At the ML-r²SCAN+rVV10 level, a-S₂₀Te₄₉W₃₁ (remark: a learned potential made the glass) shows a formation energy of -0.19 eV/atom. At the ML-r²SCAN+rVV10 level, a-Zn₀.₅₉Ge₀.₁₈W₀.₁₃In₀.₁O₁.₄₉ (remark: a learned potential made the glass) shows a formation energy of -1.78 eV/atom. According to ML-r²SCAN+rVV10, a-As₂₉S₂₆Sb₁₁Ti₃₄ (remark: a learned potential made the glass) has a formation energy of -0.70 eV/atom. According to ML-r²SCAN+rVV10, amorphous Cu oxynitride with 66% N (remark: a learned potential made the glass) has a formation energy of 0.11 eV/atom. According to ML-r²SCAN+rVV10, a-In₉S₂₉Sb₅₂Te₁₀ (remark: a learned potential made the glass) has a formation energy of -0.11 eV/atom. At the ML-r²SCAN+rVV10 level, a-Bi₀.₆₉Sr₀.₁₉Hf₀.₁₂OxNy (N/(N+O) = 0.39) (remark: a learned potential made the glass) shows a formation energy of -1.40 eV/atom. According to ML-r²SCAN+rVV10, a-Bi₀.₈₂Al₀.₁₅Si₀.₀₃O₁.₅₁₅ (remark: a learned potential made the glass) has a formation energy of -1.63 eV/atom. At the ML-r²SCAN+rVV10 level, a-O₁₀Si₅₇Y₃₃ (ρ = 2.305 g/cm³) (remark: a learned potential made the glass) shows a formation energy of -0.90 eV/atom. According to ML-r²SCAN+rVV10, amorphous Au63Ga19Al18 oxide (remark: a learned potential made the glass) has a formation energy of -1.45 eV/atom. According to ML-r²SCAN, B₉Co₈₃P₈ metallic glass (remark: a learned potential made the glass) has a formation energy of 0.01 eV/atom. According to ML-r²SCAN+rVV10, amorphous N65Si20H15 at 2.715 g/cm³ (remark: a learned potential made the glass) has a formation energy of -0.54 eV/atom. According to ML-r²SCAN+rVV10, a-Zr₀.₄₁Ta₀.₃Si₀.₂₁Ge₀.₀₈O₂.₁₅ (remark: a learned potential made the glass) has a formation energy of -3.15 eV/atom. According to ML-r²SCAN+rVV10, amorphous B23As17S16Se44 (remark: a learned potential made the glass) has a formation energy of -0.26 eV/atom. According to ML-r²SCAN+rVV10, a-Hf₀.₄₃Si₀.₄Ta₀.₁₇O₂.₀₈₅ (remark: a learned potential made the glass) has a formation energy of -3.26 eV/atom. According to ML-r²SCAN+rVV10, a-Ge₈S₂₂Sb₃₂Se₃₈ (remark: a learned potential made the glass) has a formation energy of -0.20 eV/atom. According to ML-r²SCAN+rVV10, a-H₂₅Nb₁₄Y₆₁ (ρ = 2.313 g/cm³) (remark: a learned potential made the glass) has a formation energy of -0.11 eV/atom. At the ML-r²SCAN+rVV10 level, a-Al₀.₇₂Zr₀.₁₈Ti₀.₁O₁.₆₄ (remark: a learned potential made the glass) shows a formation energy of -3.32 eV/atom. At the ML-r²SCAN+rVV10 level, a-Zn₀.₇₆Te₀.₂₄O₁.₂₄ (remark: a learned potential made the glass) shows a formation energy of -1.49 eV/atom. At the ML-r²SCAN level, Co₄₆Fe₃₈P₁₆ metallic glass (remark: a learned potential made the glass) shows a formation energy of -0.09 eV/atom. At the ML-r²SCAN+rVV10 level, amorphous Si84Al11Mg5 oxide (remark: a learned potential made the glass) shows a formation energy of -2.98 eV/atom. At the ML-r²SCAN+rVV10 level, a-In₀.₈₂Zn₀.₁₁Sn₀.₀₇O₁.₄₈ (remark: a learned potential made the glass) shows a formation energy of -1.75 eV/atom. According to ML-r²SCAN+rVV10, a-Ge₂₈S₄Se₆₈ (remark: a learned potential made the glass) has a formation energy of -0.16 eV/atom. According to ML-r²SCAN+rVV10, a-Si₀.₆Zr₀.₂₁Ti₀.₁₉O₂ (remark: a learned potential made the glass) has a formation energy of -3.15 eV/atom. At the ML-r²SCAN level, Fe₆₅K₃₅ metallic glass (remark: a learned potential made the glass) shows a formation energy of 0.15 eV/atom.